Crystal & Space group & System & Method & Remark & Result \\
\hline
Hf & P6$_3$/mmc, No. 194 & Mo in dilute solid solution & ML-r2SCAN & - & solution energy relative to the elemental solute 1.16 eV \\
KBe$_2$B$_3$O$_7$ & C2/c, No. 15 & V$_{K}$, in the growth environment that most promotes this defect & ML-r2SCAN with HSE06 band edges & further charges may be stable & formation energy for E$_F$ in the middle of the band gap -0.13 eV \\
(150)-oriented Rh$_2$Mo$_3$O$_{12}$ surface & Cmm2, No. 35 & - & ML-r2SCAN & - & oxygen adsorption energy calculated with the r²SCAN functional 1.81 eV \\
(11-23)-oriented MgTa$_2$W$_3$Ru$_4$ surface & R-3m, No. 166 & - & ML-r2SCAN & - & vacuum work function 4.20 eV \\
(21-31)-oriented Ba$_3$Ga$_4$O$_9$ surface & R-3m, No. 166 & - & an ML model of the study of adsorption in HSE06 (starting from r2SCAN+rVV10's structures) & - & hybrid-DFT (HSE06) adsorption energy for *H -0.41 eV \\
amorphous Si63Al27P10 oxide & - & - & ML-r2SCAN+rVV10 & a learned potential made the glass & mass per unit volume 2.34 g/cm^3 \\
TiNiSn & F-43m & - & ML-r2SCAN & - & κ$_L$ (avg., isotopically pure, 300 K, r2SCAN-BTE) 19.1 W/mK \\
Co$_{28}$Ni & I-43m, No. 217 & - & ML-r2SCAN & - & bulk modulus 213 GPa \\
Pt(110) [Fm-3m]/AgI(110) [F-43m] contact & - & - & ML-r2SCAN+rVV10 with HSE06 band edges & this method failed a lab check & Schottky barrier height for electrons 1.14 eV \\
Ti & P6$_3$/mmc, No. 194 & Mg in dilute solid solution & ML-r2SCAN & - & solution energy relative to the elemental solute 0.65 eV \\
O-terminated diamond(001) with a Hf$_5$Ga$_3$ overlayer & - & - & ML-r2SCAN with HSE06 band edges & this method failed a lab check & Schottky barrier height for electrons 2.96 eV \\
(110)-oriented NaCrTiO$_4$ surface & Pmc2$_1$, No. 26 & - & ML-r2SCAN & - & surface energy 1.17 J/m2 \\
BaPt$_2$S$_3$ & P4$_1$2$_1$2, No. 92 & neutral V$_{S}$, under sulfur-rich conditions & ML-r2SCAN & - & formation energy 2.65 eV \\
RhSnO3Br & Pna21 & - & ML-r2SCAN & - & formation energy per atom -1.24 eV/atom \\
(10-10)-oriented ThRhK surface & P-62m, No. 189 & - & ML-r2SCAN & - & vacuum work function 2.22 eV \\
interface between crystalline Pt$_3$Ti and amorphous SiO$_2$ & - & - & ML-r2SCAN & a learned potential made the glass & ideal work of separation with unrelaxed surfaces 1.40 J/m2 \\
CoAl(110) on ZnWO4(010) (wolframite structure) & - & - & ML-r2SCAN+rVV10 with HSE06 band edges & - & Schottky barrier height for electrons 0.45 eV \\
Cs2PdUS6 & I-4c2 & - & ML-HSE06 & - & predicted band gap 1.20 eV \\
AlN(0001) with a LaRh$_2$ overlayer & - & - & ML-r2SCAN & - & γ$_{int}$ 1.65 J/m2 \\
Ca$_4$OF$_6$ & P4$_2$/nmc, No. 137 & - & ML-HSE06 & - & ε$_∞$ 2.24 \\
Ba$_4$Ca$_3$La$_2$In$_4$Se$_{16}$ & P2, No. 3 & - & ML-r2SCAN+rVV10 & - & predicted band gap 1.91 eV \\
Cs2GeH5F & I4mm & - & ML-r2SCAN & - & hole effective mass m$_h$* 1.36 m₀ \\
Mg$_6$Ge$_{16}$P$_7$ & Fm-3m, No. 225 & - & ML-r2SCAN & - & electrical resistivity at 300 K 103 μΩ cm \\
Nd2O2Te & I4/mmm & - & ML-r2SCAN & - & m$_e$* 1.98 m₀ \\